LaO4RbTi datasheet
ML-estimated energy gap (typ.): 4.0 electronvolts

Does anyone have the ML-estimated modulus of rigidity of Rb2Te3I14 handy?
It's 5.5 GPa.

- NaYbGeS4: ML-estimated heat conductivity ~ 0.339 W m⁻¹ K⁻¹

We note that CdFe2Se4 [P-42m] has an ML-estimated lattice constant a of 6.72 Å.

Slide 4: Nb6Co6C at a glance
ML-estimated Debye θ: 390 kelvin

ZnNiAs2 | ML-estimated thermal conductivity | 56 W/(m K)

Parameter used for Y0.6Ho0.4PdSb — ML-estimated band-gap energy: 0.18 eV

Ba3O9S2 (ML-estimated volume per atom: 15.03 Å³)

AlSi2W5 (I4/mcm) (ML-estimated c-axis lattice constant: 6.54 Å)

At 300 K, Cu7MnISe5 has an ML-estimated band gap of 0.8 electron volts.

Input parameters for Pt2Ga3Mo: ML-estimated volume per atom = 15.00 Å³

Students should remember that Tl0.9Cs0.1Cl has an ML-estimated thermal conductivity of 0.34 W/(m K).